Neural-network predictions for real and hypothetical materials (not first-principles results)

hexagonal Y$_3$Mg$_3$RhZn$_2$ (P-62m, no. 189)
functional: ML-r2SCAN
reflectance at 450 nm: 49.3 %

hexagonal Zr$_4$NbFe$_2$Ni$_2$P$_4$ (P6$_3$/mmc, no. 194)
functional: ML-r2SCAN
reflectance at 450 nm: 47.0 %

cubic MnGa$_2$ (Fm-3m, no. 225)
functional: ML-r2SCAN
reflectance at 450 nm: 51.8 %

cubic Pd$_3$ZrC$_4$ (Pm-3m, no. 221)
functional: ML-r2SCAN
reflectance at 450 nm: 47.9 %

trigonal Ti$_3$InPN (P-3m1, no. 164)
functional: ML-r2SCAN
reflectance at 450 nm: 51.5 %

cubic Sr$_2$ZnPtO$_6$ (Fm-3m, no. 225)
functional: ML-r2SCAN
reflectance at 450 nm: 10.2 %

trigonal GdPb$_2$ (P-3m1, no. 164)
functional: ML-r2SCAN
reflectance at 450 nm: 59.6 %

Rh2InSb (Fm-3m)
functional: ML-r2SCAN
reflectance at 450 nm: 45.6 %

Ba2ZrZn2In2Ga7 (P-1)
functional: ML-r2SCAN
reflectance at 450 nm: 62.3 %

tetragonal Hf$_3$CuSb (I4mm, no. 107)
functional: ML-r2SCAN
reflectance at 450 nm: 44.4 %

tetragonal Ba$_2$MgCu$_4$ (I4/mcm, no. 140)
functional: ML-r2SCAN
reflectance at 450 nm: 47.6 %

MgRh2In (P4/mmm)
functional: ML-r2SCAN
reflectance at 450 nm: 49.9 %

orthorhombic ordered VCoSb$_{0.5}$P$_{0.5}$ (Immm, no. 71)
functional: ML-r2SCAN
reflectance at 450 nm: 54.3 %

La2NbNi3Tl4 (P-4m2)
functional: ML-r2SCAN
reflectance at 450 nm: 50.9 %

tetragonal HoTi$_2$In$_4$ (I4/mmm, no. 139)
functional: ML-r2SCAN
reflectance at 450 nm: 48.8 %

Mn9SnGe2 (P4/mmm)
functional: ML-r2SCAN
reflectance at 450 nm: 47.3 %